Estimated by a model fitted to DFT

formula  functional  remark  result
P6/mmm SrPd5 (10-10)/Pm-3m TiTc (110)  ML-predicted r2SCAN+rVV10  -  work of separation (WoS) 4.28 J m⁻²
Pnma Ca2SiO4 (010)/I-42d CuAlS2 (101)  ML-predicted r2SCAN+rVV10  -  work of separation (WoS) 1.84 J m⁻²
Fm-3m Cs2PtCl6 (110)/P2_1/c La2SiO5 (100)  ML-predicted r2SCAN+rVV10  -  work of separation (WoS) 0.39 J m⁻²
Cmcm Hf3AlN (001)/P6/mmm BaAg5 (11-21)  ML-predicted r2SCAN+rVV10  -  work of separation (WoS) 2.34 J m⁻²
Pm-3m LiTl (110)/Fm-3m Co2MnGa (100)  ML-predicted r2SCAN+rVV10  -  work of separation (WoS) 2.36 J m⁻²
Y(0001) on HfSi2(111) (C49 structure)  ML-predicted r2SCAN+rVV10  this method has passed no lab check, and failed one on pairs that react  interfacial cleavage energy 3.17 J m⁻²
R-3m RbErO2(10-14) on R-3m NaHoS2(0001)  ML-predicted r2SCAN+rVV10  -  work of separation (WoS) 0.72 J m⁻²
Pm-3n Nb3Te(100) on Pm-3n Nb3Ge(100)  ML-predicted r2SCAN+rVV10  -  work of separation (WoS) 4.79 J m⁻²
P-6m2 ZrTe (11-20)/Fm-3m Co2MnSi (110)  ML-predicted r2SCAN+rVV10  -  work of separation (WoS) 2.31 J m⁻²
Pm-3m TiTc (100)/P4_2/nmc HfO2 (001)  ML-predicted r2SCAN+rVV10  this method failed a lab check: work of separation  work of separation (WoS) 1.97 J m⁻²
Pnnm PtGe2(101) on Pm-3m TbMg(111)  ML-predicted r2SCAN+rVV10  -  work of separation (WoS) 2.79 J m⁻²
P-6m2 TaN (10-10)/Pnma LaYO3 (001)  ML-predicted r2SCAN+rVV10  this method failed a lab check: work of separation  work of separation (WoS) 1.64 J m⁻²